Machine-learning estimates, not calculations

{"formula": "orthorhombic yttrium trifluoride", "case": "diffusion of interstitial Ge, q=-2", "xc": "ML-predicted r²SCAN", "migration barrier [eV]": 0.98}
{"formula": "CaF2", "sg": "Fm-3m", "case": "Ge migration by the interstitial mechanism, fluorite-type, charge 0", "xc": "ML-estimated HSE06", "migration barrier [eV]": 0.75}
{"formula": "wurtzite aluminium nitride", "case": "migration of the Te_N–Vac_N pair, q=0", "xc": "ML-predicted r²SCAN", "migration barrier [eV]": 5.25}
{"formula": "BeO", "sg": "P63mc", "case": "Se migration by the vacancy mechanism, wurtzite, on O's site, paired with a vacancy of O, charge +2", "xc": "ML-predicted r²SCAN", "migration barrier [eV]": 3.01}
{"formula": "zircon-type hafnium orthosilicate", "case": "diffusion of interstitial Nb, q=+5", "xc": "ML-r²SCAN", "migration barrier [eV]": 1.2}
{"formula": "GaAs", "sg": "F-43m", "case": "Na migration by the vacancy mechanism, zinc-blende, on Ga's site, paired with a vacancy of Ga, charge -5", "xc": "ML-predicted r²SCAN", "migration barrier [eV]": 2.16}
{"formula": "GaN", "sg": "P63mc", "case": "W migration by the vacancy mechanism, wurtzite, on Ga's site, paired with a vacancy of Ga, charge 0", "xc": "ML-r²SCAN", "migration barrier [eV]": 3.01}
{"formula": "Y3Al5O12", "sg": "Ia-3d", "case": "La migration by the interstitial mechanism, garnet, charge +3", "xc": "surrogate HSE06", "migration barrier [eV]": 1.78}
{"formula": "polar orthorhombic hafnium dioxide", "case": "migration of the N_O–Vac_O pair, q=-1", "xc": "estimated r²SCAN", "migration barrier [eV]": 2.83}
{"formula": "orthorhombic nickel monosilicide", "case": "migration of the O_Ni–Vac_Ni pair", "xc": "surrogate r²SCAN", "migration barrier [eV]": 1.89}
{"formula": "tetragonal zirconium oxide", "case": "diffusion of interstitial W, q=+2", "xc": "estimated r²SCAN", "migration barrier [eV]": 2.03}
{"formula": "SiC", "sg": "P63mc", "case": "Hf migration by the interstitial mechanism, 4H, charge +2", "xc": "surrogate HSE06", "migration barrier [eV]": 2.25}
{"formula": "diamond-cubic germanium", "case": "diffusion of interstitial Ta, q=+1", "xc": "estimated r²SCAN", "migration barrier [eV]": 1.72}
{"formula": "zinc-blende indium(III) phosphide", "case": "diffusion of interstitial Ge, q=+4", "xc": "surrogate r²SCAN", "migration barrier [eV]": 1.92}
{"formula": "diamond-cubic elemental silicon", "case": "diffusion of interstitial As, q=0", "xc": "surrogate r²SCAN", "migration barrier [eV]": 0.23}
{"formula": "GaSb", "sg": "F-43m", "case": "Ni migration by the interstitial mechanism, zinc-blende, charge +2", "xc": "ML-r²SCAN", "migration barrier [eV]": 0.54}